Surrogate-model predictions

{"compound": "cubic Cu3TaSe4(100) grown on tetragonal Pb2ZrTiO6(110) [perovskite (100)]", "method": "surrogate r²SCAN+rVV10", "W_sep [J m-2]": 0.9}
{"compound": "F-43m GaN(110) on F-43m ScPtSb(110)", "method": "surrogate r²SCAN+rVV10", "W_sep [J m-2]": 2}
{"compound": "bcc Mo(110) grown on cubic ScNiBi(110)", "method": "surrogate r²SCAN+rVV10", "remark": "this method failed a lab check: work of separation", "W_sep [J m-2]": 3.5}
{"compound": "cubic ZrRu(100) grown on tetragonal LaOCl(001)", "method": "surrogate r²SCAN+rVV10", "remark": "this method failed a lab check: work of separation", "W_sep [J m-2]": 1}
{"compound": "hexagonal ScB2(0001) grown on hexagonal Zr5Si3(10-10)", "method": "surrogate r²SCAN+rVV10", "W_sep [J m-2]": 5.1}
{"compound": "orthorhombic MoP2(010) grown on fcc Co(100)", "method": "surrogate r²SCAN+rVV10", "W_sep [J m-2]": 3}
{"compound": "cubic SrPd2(111) grown on rhombohedral PdCoO2(01-12)", "method": "surrogate r²SCAN+rVV10", "W_sep [J m-2]": 1.9}
{"compound": "cubic YPd3(111) grown on trigonal PtSe2(0001)", "method": "surrogate r²SCAN+rVV10", "W_sep [J m-2]": 1.5}
{"compound": "SiO2(110) [I-42d] grown on trigonal Ge2As2Te5(0001)", "method": "surrogate r²SCAN+rVV10", "W_sep [J m-2]": 0.6}
{"compound": "CoAl(110)/trigonal boria-structured B2O3(01−11)", "method": "surrogate r²SCAN+rVV10", "remark": "this method failed a lab check: a work of adhesion's change between two substrates", "W_sep [J m-2]": 0.4}
{"compound": "Na(110) on LaScO3(010) (orthorhombic perovskite structure)", "method": "surrogate r²SCAN+rVV10", "remark": "this method failed a lab check: a work of adhesion's change between two substrates", "W_sep [J m-2]": 1.1}
{"compound": "orthorhombic TiGe2(111) grown on cubic RuAl(110)", "method": "surrogate r²SCAN+rVV10", "W_sep [J m-2]": 3.2}
{"compound": "Fm-3m NbC(100) on P4/nmm LaCuOS(102)", "method": "surrogate r²SCAN+rVV10", "remark": "this method failed a lab check: work of separation", "W_sep [J m-2]": 1.1}
{"compound": "tetragonal V3B2(110) grown on trigonal Ti2O(01-11)", "method": "surrogate r²SCAN+rVV10", "W_sep [J m-2]": 4.6}
{"compound": "orthorhombic RuP2(010) grown on cubic Ba2MgWO6(111)", "method": "surrogate r²SCAN+rVV10", "W_sep [J m-2]": 0.7}
{"compound": "tetragonal TiH2(112) grown on monoclinic As2Se3(010)", "method": "surrogate r²SCAN+rVV10", "remark": "this method failed a lab check: work of separation", "W_sep [J m-2]": 1.1}
{"compound": "cubic LaRu2(111) grown on TiO2(101) [P4_2/mnm]", "method": "surrogate r²SCAN+rVV10", "remark": "this method failed a lab check: work of separation", "W_sep [J m-2]": 2.1}
{"compound": "Sc(0001)/SiO2(100) (rutile type)", "method": "surrogate r²SCAN+rVV10", "remark": "this method failed a lab check: a work of adhesion's change between two substrates", "W_sep [J m-2]": 2.1}
{"compound": "AlB2-type YSi2(11-20) grown on hexagonal HfB2(0001)", "method": "surrogate r²SCAN+rVV10", "W_sep [J m-2]": 3.5}
{"compound": "cubic RuAl(111) grown on hexagonal Ho(10-11)", "method": "surrogate r²SCAN+rVV10", "W_sep [J m-2]": 4.3}
{"compound": "monoclinic Ga2O3(100) grown on cubic CaSe(100)", "method": "surrogate r²SCAN+rVV10", "W_sep [J m-2]": 0.4}
{"compound": "hcp Os(10-10) grown on rhombohedral NaScO2(0001)", "method": "surrogate r²SCAN+rVV10", "remark": "this method failed a lab check: work of separation", "W_sep [J m-2]": 0.8}
{"compound": "hexagonal WC(10-11) grown on rhombohedral NaInS2(10-14)", "method": "surrogate r²SCAN+rVV10", "remark": "this method failed a lab check: work of separation", "W_sep [J m-2]": 2.1}
{"compound": "rhombohedral PtTe(0001) grown on orthorhombic Nb3B4(001)", "method": "surrogate r²SCAN+rVV10", "W_sep [J m-2]": 2.3}